Approximate values from a learned model for known or invented materials

We ran ML-r²SCAN on orthorhombic MgNiSr (space group Immm, orthorhombic) and found that its plasmonic quality factor −ε1/ε2 at 633 nm is 0.46. We ran ML-r²SCAN on orthorhombic AuPt₂Rh (space group Cmmm, orthorhombic) and found that its plasmonic quality factor −ε1/ε2 at 633 nm is 0.97. When MnZn2Cu8Mo3Au (space group C2/m) is calculated with ML-r²SCAN, the plasmonic quality factor −ε1/ε2 at 633 nm is 0.12. We ran ML-r2SCAN+rVV10 on tetragonal SeSiTe₄ (space group I4/mmm, tetragonal) and found that its plasmonic quality factor −ε1/ε2 at 633 nm is 0.60. When tetragonal MnPt₆Zn (space group P4/mmm, tetragonal) is calculated with ML-r²SCAN, the plasmonic quality factor −ε1/ε2 at 633 nm is 0.22. When CrNi7 (space group Fm-3m) is calculated with ML-r²SCAN, the plasmonic quality factor −ε1/ε2 at 633 nm is 0.58. When triclinic Ba₂Cu₃GaMg₄Rh₇ (space group P1, triclinic) is calculated with ML-r²SCAN, the plasmonic quality factor −ε1/ε2 at 633 nm is 0.22. We ran ML-r²SCAN on orthorhombic Pt₅SnTi₆ (space group Cmmm, orthorhombic) and found that its plasmonic quality factor −ε1/ε2 at 633 nm is 0.09.